Approximate values from a learned model for known or invented materials

Ca4AuIn3 (P4/mmm) was studied in ML-r2SCAN, where its energy of formation equals -0.6 eV/atom.
B$_{4}$Ca$_{3}$Ge$_{3}$O$_{12}$ (I$\bar{4}$3d) was studied in ML-r2SCAN+rVV10, where its bulk modulus equals 71 GPa.
Within ML-r2SCAN+rVV10 with HSE06 band edges, C2/m MgV2O6(001) on R-3c Ga2O3(10-11) is found to have a valence offset (film less substrate) of 0.3 eV.
Within an ML model of a dielectric-dependent hybrid+SOC, the interface of β-Al$_{1.25}$In$_{0.25}$Ga$_{0.5}$O$_{3}$ with β-Al$_{1.5}$In$_{0.25}$Ga$_{0.25}$O$_{3}$ grown on β-Al$_{1.25}$Ga$_{0.75}$O$_{3}$(010) (remark: this method failed a lab check) is found to have an electron barrier from the first layer into the second of 0.2 eV.
a Sn$_{3}$Ta/a-HfO$_{2}$ gate stack was studied in ML-r2SCAN (remark: a learned potential made the glass), where its unrelaxed work of separation equals 0.5 J/m².
BaO$_{6}$VY$_{2}$ (C2) was studied in ML-r2SCAN, where its bulk modulus equals 143 GPa.
Within ML-r2SCAN+U and HSE06, O$_{4}$ScTe (P222$_{1}$) is found to have a static permittivity of 19.
AgBi$_{2}$KO$_{4}$ (C2/m) was studied in ML-r2SCAN, where its static permittivity equals 17.
The Au vacancy in AuBaS$_{2}$SeY (Cmcm) (Δμ at the growth limit of lowest defect ΔH$_{f}$) was studied in ML-r2SCAN+rVV10 with HSE06 band edges (remark: further charges may be stable), where its formation energy with Fermi level in mid gap equals -0.2 eV.
Au$_{6}$CuIn (P4/mmm) was studied in ML-r2SCAN, where its shear modulus equals 17 GPa.
Within an ML model of the study of a defect (r2SCAN+rVV10, against HSE06's band edges), a Ta dopant on a K site in K$_{2}$S$_{3}$Se (P3m1) (remark: further charges may be stable) is found to have a defect's formation energy in mid-gap, under the growth that favours it of 4.3 eV.
Within ML-r2SCAN, the (1-10) surface of Y2W4O15 (P-1) (from the bulk band edges) is found to have an ionization energy of 8.1 eV.
HgSe$_{4}$SnTl$_{2}$ (I$\bar{4}$2m) was studied in ML-GW (G0W0 from r2SCAN), where its predicted band gap equals 1.4 eV.
Within ML-r2SCAN, a (211) slab of B$_{2}$MnRu$_{5}$Sc$_{2}$ (P4/mbm) is found to have a work function of 4.1 eV.
Within ML-r2SCAN, Sc$_{39}$Co$_{29}$B$_{32}$ amorphous alloy (remark: a learned potential made the glass) is found to have a density of 4.7 g/cm³.
Fᵢ in rhombohedral barium hexafluorostannate (R-3) was studied in ML-HSE06 (remark: further charges may be stable), where its transition level above valence band (0/-1) equals 2.8 eV.